Surrogate-model predictions

Task: estimate the surrogate HSE06 result for N on Ge's site next to interstitial Cr in zinc-blende SiGe (F-43m) (an ordered alloy) (remark: shallow levels aren't counted).
Answer: trap depth E$_c$ − E$_t$ (1+/0) 0.53 eV

Q: What does estimated HSE06 give for the (Lu$_\text{Al}$–Ge$_\text{Al}$) defect complex in 2H-aluminum nitride (remark: shallow levels aren't counted)?
A: The trap depth E$_c$ − E$_t$ (1+/1-) is 1.03 eV.

Q: What does ML-estimated HSE06 give for the (Ni$_\text{i}$–H$_\text{i}$) defect complex in anatase titanium dioxide (No. 141) (remark: shallow levels aren't counted)?
A: The trap depth E$_c$ − E$_t$ (3+/2+) is 1.31 eV.

Q: What does ML-estimated HSE06 give for the (O$_\text{i}$–P$_\text{C}$) defect complex in cubic diamond (carbon) (remark: shallow levels aren't counted)?
A: The trap depth E$_c$ − E$_t$ (1+/1-) is 2.73 eV.

Task: estimate the ML-estimated HSE06 result for Nb on In's site next to O on P's site in zinc-blende InP (F-43m) (remark: shallow levels aren't counted).
Answer: trap depth E$_c$ − E$_t$ (3+/2+) 1.18 eV

Task: estimate the estimated HSE06 result for the (Va$_\text{Zr}$–Mg$_\text{Zr}$) defect complex in monoclinic zirconia (remark: shallow levels aren't counted).
Answer: trap depth E$_c$ − E$_t$ (0/2-) 3.58 eV

Task: estimate the ML-predicted HSE06 result for the (Te$_\text{C}$–Pd$_\text{C}$) defect complex in 4H-silicon carbide (remark: shallow levels aren't counted).
Answer: trap depth E$_c$ − E$_t$ (2+/1+) 1.81 eV

Q: What does estimated HSE06 give for the (Fe$_\text{i}$–S$_\text{N}$) defect complex in boron nitride (No. 216) (remark: shallow levels aren't counted)?
A: The trap depth E$_c$ − E$_t$ (1+/0) is 1.42 eV.

Q: What does surrogate HSE06 give for the (Va$_\text{N}$–Ta$_\text{Ga}$) defect complex in wurtzite gallium nitride (remark: shallow levels aren't counted)?
A: The trap depth E$_c$ − E$_t$ (3+/2+) is 1.77 eV.

Q: What does ML-estimated HSE06 give for the (N$_\text{i}$–Sc$_\text{Mg}$) defect complex in periclase (magnesium oxide) (remark: shallow levels aren't counted)?
A: The trap depth E$_c$ − E$_t$ (1+/0) is 4.17 eV.

Task: estimate the ML-HSE06 result for the (Li$_\text{i}$–Sn$_\text{Ga}$) defect complex in monoclinic gallium oxide (remark: shallow levels aren't counted).
Answer: trap depth E$_c$ − E$_t$ (2+/0) 0.05 eV

Task: estimate the estimated HSE06 result for the (Na$_\text{i}$–Zr$_\text{Si}$) defect complex in beta-silicon nitride (No. 176) (remark: shallow levels aren't counted).
Answer: trap depth E$_c$ − E$_t$ (1+/0) 2.07 eV

Task: estimate the ML-predicted HSE06 result for Fe on Mo's site next to Sb on Mo's site in 2H-MoS2 (P63/mmc) (remark: shallow levels aren't counted).
Answer: trap depth E$_c$ − E$_t$ (0/1-) 1.39 eV

Task: estimate the estimated HSE06 result for the (Mn$_\text{i}$–Va$_\text{O}$) defect complex in polar orthorhombic hafnium oxide (No. 29) (remark: shallow levels aren't counted).
Answer: trap depth E$_c$ − E$_t$ (4+/3+) 3.9 eV

Q: What does ML-HSE06 give for the (Va$_\text{Ce}$–Ga$_\text{Ce}$) defect complex in ceria (CeO$_2$) (No. 225) (remark: shallow levels aren't counted)?
A: The trap depth E$_c$ − E$_t$ (2-/3-) is 2.05 eV.

Q: What does surrogate HSE06 give for As on Sn's site next to Cd on Sn's site in α-SnO (P4/nmm) (remark: shallow levels aren't counted)?
A: The trap depth E$_c$ − E$_t$ (1+/1-) is 0.37 eV.

Task: estimate the ML-estimated HSE06 result for a vacancy of O next to interstitial Fe in hexagonal La2O3 (P-3m1) (remark: shallow levels aren't counted).
Answer: trap depth E$_c$ − E$_t$ (1+/0) 1.19 eV

Q: What does ML-estimated HSE06 give for the (Va$_\text{Ga}$–P$_\text{Ga}$) defect complex in cubic gallium arsenide (remark: shallow levels aren't counted)?
A: The trap depth E$_c$ − E$_t$ (1+/0) is 1.31 eV.

Q: What does ML-predicted HSE06 give for the (Br$_\text{O}$–As$_\text{O}$) defect complex in alpha-quartz silica (remark: shallow levels aren't counted)?
A: The trap depth E$_c$ − E$_t$ (2+/1+) is 6 eV.

Task: estimate the estimated HSE06 result for the (Ta$_\text{Zr}$–Mg$_\text{Zr}$) defect complex in ordered Hf$_{0.5}$Zr$_{0.5}$O$_2$ (No. 7) (atomically ordered alloy) (remark: shallow levels aren't counted).
Answer: trap depth E$_c$ − E$_t$ (1-/2-) 0.53 eV

Task: estimate the estimated HSE06 result for the (Zn$_\text{Y}$–As$_\text{O}$) defect complex in bixbyite yttrium oxide (remark: shallow levels aren't counted).
Answer: trap depth E$_c$ − E$_t$ (0/1-) 2.8 eV

Task: estimate the estimated HSE06 result for the (Sc$_\text{Ge}$–I$_\text{O}$) defect complex in α-quartz germanium dioxide (No. 152) (remark: shallow levels aren't counted).
Answer: trap depth E$_c$ − E$_t$ (2+/1+) 4.29 eV

Q: What does ML-HSE06 give for C on Al's site next to In on Al's site in α-Al2O3 (R-3c) (remark: shallow levels aren't counted)?
A: The trap depth E$_c$ − E$_t$ (0/1-) is 3.18 eV.

Q: What does ML-predicted HSE06 give for the (Li$_\text{Al}$–C$_\text{Al}$) defect complex in rhombohedral lanthanum aluminate (remark: shallow levels aren't counted)?
A: The trap depth E$_c$ − E$_t$ (1+/0) is 4.41 eV.

Task: estimate the ML-HSE06 result for the (Sn$_\text{In}$–Mg$_\text{In}$) defect complex in IGZO (No. 10) (atomically ordered alloy) (remark: shallow levels aren't counted).
Answer: trap depth E$_c$ − E$_t$ (1+/0) 2.84 eV

Task: estimate the ML-estimated HSE06 result for the (Cl$_\text{i}$–Pt$_\text{Si}$) defect complex in diamond cubic silicon (remark: shallow levels aren't counted).
Answer: trap depth E$_c$ − E$_t$ (0/1-) 0.21 eV

Q: What does surrogate HSE06 give for the (Va$_\text{In}$–Zn$_\text{In}$) defect complex in bixbyite indium oxide (remark: shallow levels aren't counted)?
A: The trap depth E$_c$ − E$_t$ (2+/1+) is 2.12 eV.

Task: estimate the ML-HSE06 result for interstitial H next to interstitial Mn in 2H-WSe2 (P63/mmc) (remark: shallow levels aren't counted).
Answer: trap depth E$_c$ − E$_t$ (1+/0) 0.41 eV

Q: What does surrogate HSE06 give for the (Mn$_\text{i}$–P$_\text{Ga}$) defect complex in CuAu-type In$_{0.5}$Ga$_{0.5}$As (atomically ordered alloy) (remark: shallow levels aren't counted)?
A: The trap depth E$_c$ − E$_t$ (1+/0) is 0.06 eV.